Machine-learning estimates, not calculations

[estimated HSE06] monoclinic hafnium oxide in P21/c, Sn–C complex (Sn_Hf–C_Hf) (remark: shallow levels aren't counted): transition level above valence band (+1/0) = 0.84 eV